Machine-learned estimates follow: all values approximate what the named method would give, and none is a calculation or measurement. Some random noise has been added.

Here the binding energy (neutral pair relative to its separate neutral parts, positive if bound) for the 1NN complex of a single Co atom replacing Te with the Cr_Te substitutional defect in monolayer MoTe2 is given by surrogate HSE06 as 1.0 eV.
The surrogate r2SCAN+rVV10 number for the film-substrate work of separation (including relaxation, with the impurity remaining on the surface where it is more stable) of the AgMg(110)/Mg-ended aluminium diboride-type MgB2(0001) interface with 13.4 atoms of H per square nanometre (remark: this method has passed no lab check, and failed one on pairs that react) is 1.2 J/m2.
Going by surrogate HSE06, the neutral-pair binding energy (positive when the pair is more stable than its separate neutral parts) for a substitutional Ag atom directly beside the Mn interstitial in diamond should be 4.0 eV.
Note on a dopant-vacancy complex of composition AsIn3V in Si (Fd-3m) (remark: all defects neutral): cumulative binding energy with surrogate HSE06 is about 6.20 eV.
Applied to an interface between TiB (relaxed from COD 9008946) and Si(110) containing a substitutional Se atom (remark: an idealized interface), surrogate r2SCAN gives the segregation energy as -2.2 eV.
Q: What is the surrogate r2SCAN+rVV10 work of separation (relaxed separated slabs minus the joined interface, per unit area, with the impurity on its preferred side) for the Cu(111)/orthorhombic perovskite-type LaGaO3(100) junction incorporating 9.4 atoms/nm² of Si (remark: this method failed a lab check: a work of adhesion's change between two substrates)? A: 1.4 J/m2.
Turning to the Ag interstitial added to a dopant-vacancy complex of composition In2V in germanium, the surrogate HSE06 interstitial binding energy (relative to the existing neutral cluster and a distant neutral interstitial, positive if bound) amounts to 2.8 eV.
Turning to interstitial Al adjacent to one Co atom in place of a host Ge atom in germanium, the surrogate HSE06 binding energy (separated minus paired, all defects neutral) amounts to 2.58 eV.
As for one Br atom in place of a host Si atom as a nearest neighbour of Au at an interstitial site in SiGe, ordered as zinc blende (the real alloy is random) (remark: all defects neutral), the defect-defect binding energy with surrogate HSE06 comes out at 2.33 eV.
The surrogate HSE06 data give the binding energy (energy released when two neutral defects form a neutral pair) for F occupying one O site directly beside an extra Hf atom between lattice sites in SnO (P4/nmm) as about -0.1 eV.
